1L MoTe2/IrO2(110) interface by ML-r²SCAN+rVV10 with HSE06 band edges (remark: this method failed a lab check) → φBn 1.27 eV
tetragonal Cl2SSi (110) in I-42d by ML-r²SCAN → ionization potential 7.31 eV
monoclinic AtCa2O6Os in C2/m by ML-r²SCAN → mh 1.57 m0
monoclinic C5Fe5Ta (001) in C2/m by ML-r²SCAN → surface energy per unit area 1.65 J m-2
orthorhombic Ga5Pd5Y2 in Pmmm by ML-r²SCAN → enthalpy of formation -0.81 eV/atom
ErSeI in Pmmn by ML-r²SCAN and r²SCAN+rVV10 → static dielectric constant 9.9
Zn3SeS2 in Imm2 by ML-HSE06 → optical permittivity ε_opt 5.51
trigonal CaSb2Zn2 (10-12) in P-3m1, from the bulk band edges by ML-HSE06 → ionization potential 4.04 eV
La5Si3 on β-Ga2O3(100) by ML-r²SCAN with HSE06 band edges (remark: this method failed a lab check) → φBn 0.06 eV
monoclinic C16H19BrN2O2 in P21 by ML-r²SCAN+rVV10 → mh 10.4 m0
film of Cu(001) on Al-ended AlB2(0001) by ML-r²SCAN+rVV10 (remark: this method failed a lab check) → ideal work of separation (W_sep) 3.20 J m-2
trigonal BrMg2SbSe3 in P-3m1 by ML-HSE06 → estimated VBM–CBM gap 1.45 eV
orthorhombic Hf2Sn3 in Pmmn by ML-r²SCAN+rVV10 → shear elastic modulus 54 GPa
monolayer phosphorene on Pt3Sn(111) by ML-r²SCAN+rVV10 → unrelaxed work of separation W_sep 2.09 J m-2
TiScP in P-62m by ML-r²SCAN → orientation-averaged linear expansion coefficient α(300 K) 9.1 10⁻⁶/K
InAs/In0.25Al0.75As0.75Sb0.25 interface grown on GaSb(001) by ML-HSE06 with spin–orbit coupling (remark: this method failed a lab check) → conduction band offset ΔEc (positive if lower in InAs) 0.99 eV
As2Se3(010) grown on Mg3P2(110) by ML-r²SCAN+rVV10 with HSE06 band edges → valence band offset ΔEv (positive if lower in Mg3P2) 0.09 eV
orthorhombic Al2O7Si2 in Aea2 by ML-r²SCAN and HSE06 → optical permittivity ε_opt 2.41
Si-Y-Al-O glass (cation ratio Si:Y:Al = 61:27:12) by ML-r²SCAN (remark: a learned potential made the glass) → estimated band gap including tail states 4.71 eV
hexagonal Co6Ge6Sc in P6/mmm by ML-r²SCAN → plasma frequency 2.84 eV
trigonal Nb4O15Sr5 (0001) in P-3m1 by ML-r²SCAN → ionization potential 5.46 eV
monoclinic Er3PrS6 in P21/m, calculated at 300 K by ML-r²SCAN → phonon thermal conductivity of the isotopically pure crystal 3.6 W/mK
amorphous As19Ge15Se54S12 by ML-r²SCAN+D3 (remark: a learned potential made the glass) → formation energy per atom (ΔEf) -0.11 eV/atom
Sr18Ni3BiTe3Se9 in P212121 by ML-HSE06 → estimated VBM–CBM gap 0.98 eV
Ta-Al-Hf-Si-O glass (cation ratio Ta:Al:Hf:Si = 40:28:26:6) by ML-r²SCAN with HSE06's shift (remark: a learned potential made the glass; this method failed a lab check) → estimated band gap energy by the Tauc method 4.94 eV
triclinic GaN6Ta3 in P1 by ML-r²SCAN → mh 1.58 m0
orthorhombic CCaEr2Si (112) in Cmcm by ML-RPBE → C adsorption energy (RPBE) 1.88 eV
monoclinic BiLa4LiO11Se in C2/c by ML-r²SCAN → mh 2.59 m0
monoclinic Bi8Ni7 in P2/m by ML-r²SCAN → bulk elastic modulus 80 GPa
Si23.6B13.3O54.9N8.2 glass by ML-r²SCAN+rVV10 (remark: a learned potential made the glass) → Young's modulus 61 GPa
ZnMn2O4 in Cm by ML-r²SCAN+U and HSE06 → static dielectric constant 12.2
AcSbSO3 in I41/a by ML-PBE0 → optical permittivity ε_opt 4.14